Surrogate-model predictions for possibly hypothetical materials:

Compound	Method	Remark	Result
film of Ba2HfS4(110) (I4/mmm) on YCuO2(11-20) (P63/mmc)	ML-r²SCAN+rVV10 with HSE06 band edges	-	valence-band edge of Ba2HfS4 above that of YCuO2 0.15 eV
P63mc CdS(10-10) on F-43m GaP(110)	ML-r²SCAN+rVV10 with HSE06 band edges	-	valence-band edge of CdS above that of GaP -0.86 eV
Pm-3m ScF3(100) on F-43m InP(100), fit 2	ML-r²SCAN+rVV10 with HSE06 band edges	-	valence-band edge of ScF3 above that of InP -5.81 eV
film of hafnium disulfide (0001) (P-3m1) on titanium dioxide (110) (P42/mnm)	ML-r²SCAN+rVV10 with HSE06 band edges	-	valence-band edge of HfS2 above that of TiO2 1.37 eV
film of cesium auride (110) (Pm-3m) on CuBSe2(101) (I-42d)	ML-r²SCAN+rVV10 with HSE06 band edges	-	valence-band edge of CsAu above that of CuBSe2 -0.03 eV
Fm-3m CeO2(110) on F-43m BP(110)	ML-r²SCAN+rVV10 with HSE06 band edges	-	valence-band edge of CeO2 above that of BP -1.83 eV
film of Bi2Te2Se(0001) (R-3m) on SiGe(110) (F-43m)	ML-r²SCAN+rVV10 with HSE06 band edges	-	valence-band edge of Bi2Te2Se above that of SiGe -0.54 eV
film of lithium sulfide (111) (Fm-3m) on indium phosphide (110) (F-43m)	ML-r²SCAN+rVV10 with HSE06 band edges	-	valence-band edge of Li2S above that of InP -0.99 eV
film of MgB9N(0001) (R-3m) on calcium orthostannate (010) (Pbam)	ML-r²SCAN+rVV10 with HSE06 band edges	-	valence-band edge of MgB9N above that of Ca2SnO4 2.65 eV
Pnma TaVO5(010) on Fm-3m MgO(100)	ML-r²SCAN+rVV10 with HSE06 band edges	-	valence-band edge of TaVO5 above that of MgO -1.58 eV
film of tin(IV) fluoride (001) (I4/mmm) on tantalum(V) nitride (110) (Cmcm)	ML-r²SCAN+rVV10 with HSE06 band edges	-	valence-band edge of SnF4 above that of Ta3N5 -4.91 eV
F-43m AlP(100) on R-3m NaLuS2(0001)	ML-r²SCAN+rVV10 with HSE06 band edges	-	valence-band edge of AlP above that of NaLuS2 1.38 eV
film of magnesium aluminate (111) (Fd-3m) on zinc oxide (11-20) (P63mc)	ML-r²SCAN+rVV10 with HSE06 band edges	-	valence-band edge of MgAl2O4 above that of ZnO -0.34 eV
film of Y6WO12(11-20) (R-3) on cadmium chloride (0001) (R-3m)	ML-r²SCAN+rVV10 with HSE06 band edges	-	valence-band edge of Y6WO12 above that of CdCl2 3.53 eV
F-43m ScNiSb(110) on I-42d CuInS2(101)	ML-r²SCAN+rVV10 with HSE06 band edges	-	valence-band edge of ScNiSb above that of CuInS2 0.80 eV
film of KTbS2(0001) (R-3m) on MgAl2Se4(0001) (R-3m)	ML-r²SCAN+rVV10 with HSE06 band edges	4f levels left out	valence-band edge of KTbS2 above that of MgAl2Se4 1.68 eV